Compound & Theory & Remark & Static k value \\
\hline
amorphous Zr53P47 oxide & ML-r2SCAN meta-GGA & a learned potential made the glass & 11.3 \\
glassy La0.78Sr0.22O1.39 & ML-r2SCAN meta-GGA & a learned potential made the glass & 23.1 \\
glassy Sn0.75In0.15Zn0.1O1.825 & ML-r2SCAN meta-GGA & a learned potential made the glass & 14.9 \\
amorphous Sn68Zn27Zr5 oxide & ML-r2SCAN meta-GGA & a learned potential made the glass & 15.0 \\
amorphous Si42Al33Ir25 oxide & ML-r2SCAN meta-GGA & a learned potential made the glass & 6.55 \\
glassy Si–C–N–H (36 at.% Si, 20 at.% C, 28 at.% N and 16 at.% H, ρ = 1.706 g/cm³) & ML-r2SCAN meta-GGA & a learned potential made the glass & 5.83 \\
glassy Fe63H21N16 (ρ = 2.402 g/cm³) & ML-r2SCAN meta-GGA & a learned potential made the glass & 13.4 \\
glassy Sn0.67Al0.23In0.1O1.835 & ML-r2SCAN meta-GGA & a learned potential made the glass & 13.7 \\